Output of a DFT surrogate for possibly hypothetical materials:

NaCr3Al4O12 in No. 111 / ML-r²SCAN / bulk modulus 236 GPa
Sr6Ta10Ti10Nb9 in No. 51 / ML-r²SCAN / bulk modulus 59 GPa
Ta4RhIr3 in No. 47 / ML-r²SCAN / bulk modulus 288 GPa
SrLaCaGaO5 in No. 9 / ML-r²SCAN / bulk modulus 108 GPa